crystal  symmetry  functional  bulk modulus [GPa]
scandium cadmium germanide (ScCdGe)  I4/mmm, tetragonal  ML-r2SCAN+rVV10  83